Machine-learning estimates, not calculations

Formula; Symmetry; System; Functional; Binding energy of the complex (positive means attraction) for (Cr_i–K_i) (q = +1) formed from Cr_i (q = 0) + K_i (q = +1) [eV]
h-boron nitride; P63/mmc; Cr_i-K_i; ML-predicted DFT-HSE06; 0.83